{"formula": "NaLiAl2Te4", "sg": "Amm2", "xc": "ML-r²SCAN+rVV10", "me* [m_0]": 0.4}
{"formula": "Zn4Ga3Ac5O16", "sg": "R32, rhombohedral", "xc": "ML-HSE06 hybrid DFT", "remark": "without LO-TO splitting", "highest phonon wavenumber at q = 0 (without LO–TO splitting) [cm-1]": 716}
{"formula": "melt-quenched amorphous Ga4Se96", "xc": "ML-r²SCAN+rVV10", "remark": "a learned potential made the glass", "energy of formation [eV per atom]": 0.0}
{"formula": "Zr2TaRu3", "sg": "Cmmm", "case": "(130) surface", "xc": "ML-r2SCAN meta-GGA", "vacuum work function [eV]": 3.7}
{"formula": "melt-quenched amorphous 58HfO2–33GeO2–9SiO2 (mol%)", "xc": "ML-r²SCAN+rVV10", "remark": "a learned potential made the glass", "energy of formation [eV per atom]": -3.0}
{"formula": "LaMnIrSi2", "sg": "I-4m2, tetragonal", "xc": "ML-r2SCAN meta-GGA", "plasma frequency ωp [eV]": 2.2}
{"formula": "gallium monoxide", "sg": "P-3c1, trigonal", "xc": "ML-rev-vdW-DF2", "predicted E_gap [eV]": 1.3}
{"formula": "F-43m TbNiSb(110) on P63mc MgTe(10-10)", "xc": "ML-r²SCAN+rVV10 with HSE06 band edges", "remark": "4f levels left out", "band offset VBM(TbNiSb) − VBM(MgTe) [eV]": 1.8}
{"formula": "TlAg31Te16", "sg": "Imm2, orthorhombic", "xc": "ML-r²SCANh", "formation energy [eV per atom]": -0.1}
{"formula": "NaScTiS4", "sg": "Cm, monoclinic", "xc": "ML-r2SCAN meta-GGA", "me* [m_0]": 1.0}
{"formula": "C3N4(10-10) [P31c] with a LiI(110) [Fm-3m] overlayer", "xc": "ML-r²SCAN+rVV10 with HSE06 band edges", "band offset VBM(LiI) − VBM(C3N4) [eV]": 1.5}
{"formula": "C3H4N9O3Rb", "sg": "P-1, triclinic", "xc": "ML-r²SCAN+rVV10", "me* [m_0]": 14}